A fitted model's guesses

Calculations on the cubic AlSb (110)/tetragonal Pb2ZrTiO6 (110) [perovskite (100)] heterointerface with ML-r2SCAN+rVV10 with HSE06 band edges yield a band offset CBM(film) − CBM(substrate) of 0.7 eV.
With ML-r2SCAN+rVV10 with HSE06 band edges, we obtain for the cubic InP (110)/tetragonal AgAlTe2 (110) heterointerface a band offset CBM(film) − CBM(substrate) of -0.7 eV.
Calculations on the orthorhombic Sr2In2O5 (100)/tetragonal MgSiAs2 (101) heterointerface with ML-r2SCAN+rVV10 with HSE06 band edges yield a band offset CBM(film) − CBM(substrate) of -0.3 eV.
Calculations on the monoclinic LiTa3O8 (110)/orthorhombic GeAsSe (001) heterointerface with ML-r2SCAN+rVV10 with HSE06 band edges yield a band offset CBM(film) − CBM(substrate) of 0.0 eV.
Calculations on the hexagonal GaN (11-20)/rhombohedral Bi2Te2S (0001) heterointerface with ML-r2SCAN+rVV10 with HSE06 band edges yield a band offset CBM(film) − CBM(substrate) of 2.3 eV.
Calculations on the cubic MgO (100)/orthorhombic MgGeN2 (010) heterointerface with ML-r2SCAN+rVV10 with HSE06 band edges yield a band offset CBM(film) − CBM(substrate) of 1.5 eV.
With ML-r2SCAN+rVV10 with HSE06 band edges, we obtain for C2221 Y3TaO7(100) on P213 OsSi(110) a band offset CBM(film) − CBM(substrate) of 1.1 eV.
With ML-r2SCAN+rVV10 with HSE06 band edges, we obtain for P4/nmm PrOI(001) on P63mc ZnO(0001)A (remark: 4f levels left out) a band offset CBM(film) − CBM(substrate) of 2.1 eV.
With ML-r2SCAN+rVV10 with HSE06 band edges, we obtain for Pnna SnWO4(010) on Pnma CsPbBr3(010) a band offset CBM(film) − CBM(substrate) of -0.3 eV.
With ML-r2SCAN+rVV10 with HSE06 band edges, we obtain for Pca21 HfO2(100) on Pm-3m Ca3BiN(100) a band offset CBM(film) − CBM(substrate) of 0.6 eV.
Calculations on the trigonal Ge2Sb2Te5 (0001)/tetragonal ZnF2 (100) heterointerface with ML-r2SCAN+rVV10 with HSE06 band edges yield a band offset CBM(film) − CBM(substrate) of -0.4 eV.
Calculations on Immm Na2PtO2(001) on C2/m AlNbO4(001) with ML-r2SCAN+rVV10 with HSE06 band edges yield a band offset CBM(film) − CBM(substrate) of 1.4 eV.
With ML-r2SCAN+rVV10 with HSE06 band edges, we obtain for the cubic SrZrO3 (100)/rhombohedral MgPdF6 (01-12) heterointerface a band offset CBM(film) − CBM(substrate) of 3.4 eV.
With ML-r2SCAN+rVV10 with HSE06 band edges, we obtain for the hexagonal ZnO (0001)A/orthorhombic ZnCl2 (010) heterointerface a band offset CBM(film) − CBM(substrate) of -2.2 eV.
With ML-r2SCAN+rVV10 with HSE06 band edges, we obtain for the orthorhombic Sr2GeSe4 (100)/cubic CdS (110) heterointerface a band offset CBM(film) − CBM(substrate) of 0.7 eV.
With ML-r2SCAN+rVV10 with HSE06 band edges, we obtain for the rhombohedral GaF3 (01-12)/orthorhombic AlGaN2 (100) [wurtzite (11-20)] heterointerface a band offset CBM(film) − CBM(substrate) of -0.3 eV.
With ML-r2SCAN+rVV10 with HSE06 band edges, we obtain for Pnnm RuP2(101) on P-4m2 InGaAs2(100) [zincblende (110)] a band offset CBM(film) − CBM(substrate) of 0.4 eV.
Calculations on the hexagonal PbI2 (0001) [4H polytype]/cubic CdSe (110) heterointerface with ML-r2SCAN+rVV10 with HSE06 band edges yield a band offset CBM(film) − CBM(substrate) of 0.2 eV.
Calculations on the orthorhombic InPO4 (011)/tetragonal GeO2 (100) heterointerface with ML-r2SCAN+rVV10 with HSE06 band edges yield a band offset CBM(film) − CBM(substrate) of 0.9 eV.
With ML-r2SCAN+rVV10 with HSE06 band edges, we obtain for the tetragonal ZnGeAs2 (110)/tetragonal AgAlSe2 (110) heterointerface a band offset CBM(film) − CBM(substrate) of -0.2 eV.
Calculations on P312 SrGeTeO6(11-22) on R3m InGaZnO4(11-20) with ML-r2SCAN+rVV10 with HSE06 band edges yield a band offset CBM(film) − CBM(substrate) of 0.9 eV.
Calculations on the rhombohedral CrBr3 (0001)/cubic GaN (111)A heterointerface, lattice match 4 with ML-r2SCAN+rVV10 with HSE06 band edges yield a band offset CBM(film) − CBM(substrate) of -0.4 eV.
Calculations on I41/a CaMoO4(001) on I4/mmm SnF4(001) with ML-r2SCAN+rVV10 with HSE06 band edges yield a band offset CBM(film) − CBM(substrate) of 2.7 eV.
With ML-r2SCAN+rVV10 with HSE06 band edges, we obtain for the rhombohedral NaInSe2 (10-14)/tetragonal ZnGeP2 (110) heterointerface a band offset CBM(film) − CBM(substrate) of -1.1 eV.
With ML-r2SCAN+rVV10 with HSE06 band edges, we obtain for the orthorhombic Bi2TeO6 (010)/cubic GeTe (110) heterointerface a band offset CBM(film) − CBM(substrate) of -0.3 eV.
With ML-r2SCAN+rVV10 with HSE06 band edges, we obtain for P-3m1 SrZn2P2(10-11) on I41/amd YVO4(110) a band offset CBM(film) − CBM(substrate) of 1.2 eV.
With ML-r2SCAN+rVV10 with HSE06 band edges, we obtain for the orthorhombic Cu2HgSiSe4 (010)/rhombohedral ZnSnF6 (01-12) heterointerface a band offset CBM(film) − CBM(substrate) of 0.2 eV.
With ML-r2SCAN+rVV10 with HSE06 band edges, we obtain for the cubic Na2S (111)/orthorhombic La2TiO5 (001) heterointerface a band offset CBM(film) − CBM(substrate) of -0.5 eV.
With ML-r2SCAN+rVV10 with HSE06 band edges, we obtain for the tetragonal MgGeAs2 (110)/tetragonal AgInTe2 (001) heterointerface a band offset CBM(film) − CBM(substrate) of 0.4 eV.
Calculations on Pna21 LiB3O5(100) on Pm-3m BaSnO3(100) with ML-r2SCAN+rVV10 with HSE06 band edges yield a band offset CBM(film) − CBM(substrate) of 4.9 eV.
With ML-r2SCAN+rVV10 with HSE06 band edges, we obtain for the cubic CaTe (100)/hexagonal MoTe2 (0001) heterointerface a band offset CBM(film) − CBM(substrate) of 1.2 eV.
Calculations on I4/mmm Ba2ZrO4(110) on P63/mmc Al5C3N(0001) with ML-r2SCAN+rVV10 with HSE06 band edges yield a band offset CBM(film) − CBM(substrate) of 0.0 eV.